Estimates, from a fitted model

# ML-estimated formation enthalpy [eV per atom]; ML-estimated characteristic Debye temperature [K]; ML-estimated bulk modulus [GPa]; ML-estimated coefficient of thermal expansion [ppm/K]
Eu0.94Ba0.06O: -3.1 338 100 15
W₂In₃Li₃O₁₂: -2.2 419 130 12
Fe₆PHO₁₁: -1.8 498 150 10
Si4Rh: -0.31 503 150 9
TaTi2: -0.02 196 120 7.4
As₈Pd₁₁: -0.42 221 130 15
MoNa₂S₄: -0.9 221 21 29
OTl: -0.78 164 59 18